Machine-learning estimates, not calculations

ML-predicted HSE06 run on β-Si3N4 (P63/m), nearest-neighbour configuration of the Li-on-Si substitution and As occupying one N site (remark: shallow levels aren't counted) finished: charge transition level (-2/-3) below the conduction band minimum = 1.88 eV
ML-estimated HSE06 run on BN (F-43m), Zn_B-Fe_i complex (remark: shallow levels aren't counted) finished: distance of the 0/-1 level below the conduction band = 0.86 eV
ML-estimated HSE06 run on monoclinic HfO2 (P21/c), substitutional Lu on the Hf site in the first coordination shell of substitutional Mg on the Hf site (remark: shallow levels aren't counted) finished: transition level below conduction band (-1/-3) = 4.01 eV
ML-HSE06 run on cubic Sc2O3, C_O-Mg_Sc complex (remark: shallow levels aren't counted) finished: ε(+1/0) measured down from the conduction band edge = 2.21 eV
ML-HSE06 run on wurtzite ZnO (P63mc), B on Zn's site next to Si on O's site (remark: shallow levels aren't counted) finished: CBM-referenced depth of ε(+3/+1) = 1.83 eV
ML-estimated HSE06 run on 2H-MoS2 (P63/mmc), Hf on Mo's site next to O on S's site (remark: shallow levels aren't counted) finished: E_C − ε(-1/-2) = 0.77 eV
ML-predicted HSE06 run on rock-salt MgO, Ti on Mg's site next to interstitial Co (remark: shallow levels aren't counted) finished: +5/+4 thermodynamic level below the CBM = 6.26 eV
ML-predicted HSE06 run on silicon, Se on Si's site next to interstitial K (remark: shallow levels aren't counted) finished: transition level below conduction band (+2/+1) = 0.9 eV
ML-estimated HSE06 run on AlN, aluminum on the nitrogen site neighboring vanadium in an interstitial position (remark: shallow levels aren't counted) finished: double acceptor level (−/2−) below Ec = 0.2 eV
surrogate HSE06 run on diamond-cubic Ge (Fd-3m), nearest-neighbor pair of a Li_i interstitial and a Cl atom occupying a Ge site (remark: shallow levels aren't counted) finished: CBM-referenced depth of ε(+1/0) = 0.36 eV
surrogate HSE06 run on zinc-blende ZnS (F-43m), Ga on Zn's site next to interstitial Co (remark: shallow levels aren't counted) finished: +2/0 level below the conduction band minimum = 0.97 eV
surrogate HSE06 run on α-quartz SiO2, P_Si substitutional defect in the first coordination shell of the Cu_i defect (remark: shallow levels aren't counted) finished: CBM-referenced depth of ε(0/-2) = 0.63 eV
estimated HSE06 run on HfZrO4 (Pc), 1NN complex of interstitial Mn with La at a site normally held by Hf, an ordered alloy (remark: shallow levels aren't counted) finished: CBM-referenced depth of ε(+3/+2) = 3.91 eV
ML-predicted HSE06 run on InGaZnO4 (P2/m), Mg at a site normally held by In next to W on the In sublattice, an ordered alloy (remark: shallow levels aren't counted) finished: +2/+1 level below the conduction band minimum = 0.58 eV
surrogate HSE06 run on wurtzite BeO, Re_Be-V_Be pair (remark: shallow levels aren't counted) finished: charge transition level (+1/0) below the conduction band minimum = 6.75 eV
ML-predicted HSE06 run on C (Fd-3m), one F atom in place of a host C atom with Mg at a site normally held by C as its nearest neighbour (remark: shallow levels aren't counted) finished: charge transition level (-2/-3) below the conduction band minimum = 0.28 eV
ML-predicted HSE06 run on monoclinic ZrO2, substitutional carbon on the oxygen sublattice next to interstitial cobalt (remark: shallow levels aren't counted) finished: ε(-2/-3) measured down from the conduction band edge = 0.05 eV
surrogate HSE06 run on alpha-GaN, Cr_i defect and a single Mn interstitial side by side (remark: shallow levels aren't counted) finished: ε(+2/+1) measured down from the conduction band edge = 1.45 eV
ML-predicted HSE06 run on ZrSiO4 (I41/amd), Al_Si substitutional defect immediately neighbouring one W atom in place of a host Zr atom (remark: shallow levels aren't counted) finished: CBM-referenced depth of ε(-1/-2) = 0.52 eV
ML-HSE06 run on Si2N2O (Cmc21), C on O's site next to P on Si's site (remark: shallow levels aren't counted) finished: +1/0 transition level relative to the CBM (downward) = 4.9 eV
ML-HSE06 run on cubic InP (F-43m), As_In-Nb_In pair (remark: shallow levels aren't counted) finished: +3/+2 transition level relative to the CBM (downward) = 1.23 eV
surrogate HSE06 run on cuprite Cu2O, nearest-neighbor pair of nitrogen in place of one oxygen atom and a lithium atom occupying a copper site (remark: shallow levels aren't counted) finished: charge transition level (0/-1) below the conduction band minimum = 1.07 eV
ML-predicted HSE06 run on 2H-WSe2 (P63/mmc), nearest-neighbour configuration of Al on the W sublattice and one Re atom in place of a host W atom (remark: shallow levels aren't counted) finished: transition level below conduction band (-1/-2) = 0.81 eV
ML-HSE06 run on 4H-SiC (P63mc), Ni atom at an interstitial site beside P replacing a C atom (remark: shallow levels aren't counted) finished: depth of the +2/+1 level below the CBM = 2.61 eV
ML-estimated HSE06 run on zinc-blende GaAs (F-43m), F on As's site next to Ga on As's site (remark: shallow levels aren't counted) finished: +1/0 level below the conduction band minimum = 1.11 eV
ML-predicted HSE06 run on β-Ga2O3, vacancy of Ga next to interstitial Cr (remark: shallow levels aren't counted) finished: +2/+1 thermodynamic level below the CBM = 3.01 eV